VAg3O3S in R3c, rhombohedral by ML-r2SCAN => largest longitudinal piezoelectric voltage constant 146 mV m/N
PtSr2Te in Fm-3m, cubic, 300 K by ML-r2SCAN => median group velocity vg of the heat carriers 1.6 km s⁻¹